ML-r2SCAN meta-GGA gives Sr3La3Sc5MoO17 (P-1) (remark: without LO-TO splitting) a highest zone-center phonon of 731 cm⁻¹. ML-r2SCAN+rVV10 gives amorphous 63.6HfO$_{2}$–15.6Al$_{2}$O$_{3}$–15ZrO$_{2}$–5.8TiO$_{2}$ (mol%) (remark: a learned potential made the glass) a Young's modulus of 149 GPa. ML-r2SCAN meta-GGA predicts that amorphous 34.2Al$_{2}$O$_{3}$–55HfO$_{2}$–10.7SiO$_{2}$ (mol%) (remark: a learned potential made the glass) has an estimated gap with tail states of 4.3 eV. ML-r2SCAN meta-GGA predicts that amorphous La36Zn32Si21Zr11 oxide (remark: a learned potential made the glass) has a static dielectric constant of 17. ML-HSE06 hybrid DFT gives Li$_\text{i}$ in SrCl$_{2}$·2H$_{2}$O (C2/c, #15) (remark: further charges may be stable) a transition level above valence band (+1/0) of 6.4 eV. ML-r2SCAN meta-GGA predicts that La$_{3}$InSn$_{8}$Bi (P6$_{3}$/m, #176) (remark: without LO-TO splitting) has a highest zone-center phonon of 156 cm⁻¹. ML-r2SCAN meta-GGA predicts that a Cd$_{5}$CuSn$_{3}$(11$\bar{2}$2) slab (P6$_{3}$/mcm, #193) has a surface energy of 0.4 J/m². ML-r2SCAN+rVV10 predicts that NiSi$_{2}$ (111) (Fm$\bar{3}$m) deposited on PbS (100) (Fm$\bar{3}$m) (remark: this method failed a lab check) has a work of separation of 0.8 J/m². ML-HSE06 hybrid DFT gives ThCr2Si2-type Co2P2Pr (remark: 4f levels left out) an estimated band gap of 0.0 eV. ML-r2SCAN+U+rVV10 predicts that K$_{2}$InVCl$_{6}$ (Fdd2, #43) has a hole mass of 1.9 m_e. an ML model of the study of adsorption in HSE06+D4 (starting from r2SCAN+rVV10's structures) predicts that a CaNiN$_{2}$(111) slab (C2/m, #12) has an adsorption energy of S by HSE06+D4 of -1.3 eV. an ML model of the study of adsorption in HSE06+D4 (starting from r2SCAN's structures) gives a Ba$_{3}$Au$_{2}$O$_{8}$(0001) slab (R$\bar{3}$m, #166) an adsorption energy of NH3 by HSE06+D4 of -0.9 eV. ML-r2SCAN+rVV10 with HSE06 band edges predicts that ZrO2-terminated cubic perovskite-type BaZrO$_{3}$ (001) covered by Pt (111) has an electron barrier of 2.5 eV. ML-PBEsol + spin-orbit coupling predicts that LaHg$_{3}$ (P6$_{3}$/mmc, #194) has a phonon-limited resistivity at 300 K of 50 μΩ cm. ML-r2SCAN meta-GGA gives neutral V$_\text{Sr}$ in ordered Sr$_{0.5}$Ba$_{0.5}$Ge (I$\bar{4}$3m, #217) (under strontium-rich conditions) a formation energy of 1.8 eV. ML-r2SCAN+rVV10 gives V$_{2}$O$_{3}$(SeO$_{4}$)$_{2}$ (C2/c, #15) a shear modulus of 30 GPa. ML-r2SCAN meta-GGA gives Sc$_{2}$CoAgC (P4/mmm, #123) a formation energy of -0.4 eV per atom. ML-HSE06 hybrid DFT predicts that Ba$_{3}$Tl$_{2}$VO$_{9}$ (P$\bar{3}$m1, #164) has an estimated band gap of 0.0 eV. ML-r2SCAN meta-GGA gives NiGe$_{64}$ (R$\bar{3}$m, #166) (remark: without LO-TO splitting) a highest zone-center phonon of 310 cm⁻¹. ML-HSE06 + spin-orbit coupling predicts that In0.25Ga0.75As0.5625P0.4375/In0.0625Al0.9375As0.875Sb0.125 on InP(001) (remark: this method failed a lab check) has an electron barrier from the first layer into the second of 0.4 eV. ML-r2SCAN+rVV10 gives amorphous 27.3Y$_{2}$O$_{3}$–24.2P$_{2}$O$_{5}$–48.5ZnO (mol%) (remark: a learned potential made the glass) a density of 4.4 g/cm³. ML-r2SCAN+rVV10 with HSE06 band edges predicts that FePt (100) (P4/mmm)/Si$_{3}$N$_{4}$ (10$\bar{1}$0) (P6$_{3}$/m), fit 2 (remark: this method failed a lab check) has an electron barrier of 3.8 eV. ML-r2SCAN meta-GGA predicts that RaNbO$_{3}$ (P6$_{3}$/mmc, #194) has a bulk modulus of 138 GPa. ML-r2SCAN meta-GGA gives SrHfPt$_{2}$Al (I$\bar{4}$m2, #119) an estimated band gap of 0.0 eV.